1. BInNa2Se4 (space group I-4), interchange of one B atom and one In atom, charge: 0: ML-DFT (r2SCAN) formation energy of a pair of neighbouring anti-site defects 0.93 eV
2. largely disordered Nb3La deposited on a-HfO2, interfacial oxygen 2 nm⁻²: ML-DFT (r2SCAN) (remark: a learned potential made the glass; this method failed a lab check) effective work function 3.43 eV
3. Zr2Ni/O-terminated diamond(111) contact: ML-r²SCAN with HSE06 band edges (remark: this method failed a lab check) n-type Schottky barrier 3.62 eV
4. Sn2Nb2TeO10 (space group Pbca), Sn migration by the vacancy mechanism, charge: 2, path: the easiest: ML-r²SCAN on a learned potential's paths barrier height for migration 1.96 eV
5. Mn3Mo4ReTa4 (space group R3m): ML-DFT (r2SCAN) bulk modulus B0 215 GPa
6. Fe (iron) (space group Im-3m), v_Fe migration, path: the easiest: ML-r²SCAN on a learned potential's paths barrier height for migration 0.64 eV
7. Fe0.62Zr0.2B0.18 amorphous alloy: ML-DFT (r2SCAN) (remark: a learned potential made the glass) formation energy per atom -0.03 eV atom⁻¹
8. Cs2Na2O4Po (space group C2/m): ML-DFT (r2SCAN) shear modulus G 16.9 GPa
9. orthorhombic Sr2Ta2O7(010)/cubic NaCl(100) heterojunction, coincidence cell 2: ML-r²SCAN+rVV10 with HSE06 band edges hole barrier from Sr2Ta2O7 into NaCl 0.11 eV
10. CsLiSe3Th (space group Cmcm): ML-r²SCAN+rVV10 effective hole mass 1.76 m₀
11. Ir3Pt2Re(100) surface (space group P2/m): ML-DFT (r2SCAN) work function φ 5.47 eV
12. Mg5Y(11-21) surface (space group P-62m): ML-DFT (r2SCAN) work function φ 3.64 eV
13. K2Sr(SeO4)2 (space group R-3m), at 300 K: ML-DFT (r2SCAN) isotopically pure κph 0.90 W/(m·K)
14. F6PbZn2(0001) surface (space group P-31m): ML-DFT (r2SCAN) surface energy per unit area 0.35 J m⁻²
15. AlP0.9375Sb0.0625/GaAs0.4375P0.5625 interface (substrate: GaP(001)): ML-HSE06 with spin–orbit coupling (remark: this method failed a lab check) hole barrier from AlP0.9375Sb0.0625 into GaAs0.4375P0.5625 -0.52 eV
16. Se4Y2Zn (space group C2/m): ML-DFT (r2SCAN) ε∞ 6.51